amorphous Ge8S71Sb17Se4
functional: ML-r2SCAN with HSE06's shift
remark: a learned potential made the glass; this method failed a lab check
predicted Tauc gap: 1.92 eV

amorphous Nb0.54W0.46O2.73
functional: ML-r2SCAN with HSE06's shift
remark: a learned potential made the glass; this method failed a lab check
predicted Tauc gap: 3.99 eV